| crystal | symmetry | system | functional | result |
|---|---|---|---|---|
| monoclinic PbSi3O8 | C2/c | - | ML-r2SCAN+rVV10 | ΔE_f -2.46 eV per atom |
| orthorhombic SrTiN2 | Pna21 | (100) slab, from the bulk band edges | ML-HSE06 | ionization energy 3.46 eV |